A fitted model's guesses for possibly hypothetical materials.

ML-DFT (r2SCAN) run on Ba₃Sr₂₄Mg₁₈GaPt (space group I4/mmm, #139) finished: reflectance at the dip minimum = 50.9 %